Estimates for ideal, clean interfaces

Fm-3m La(111) on F-43m ScPtSb(110) was studied in ML-estimated r2SCAN+rVV10 (remark: this method failed a lab check: work of separation), where its ideal work of separation (W_sep) equals 2.22 J/m².
Within ML-estimated r2SCAN+rVV10, P63/mmc Pt2Si3(10-10) on Fm-3m Ir(100) is found to have an ideal work of separation (W_sep) of 4.4 J/m².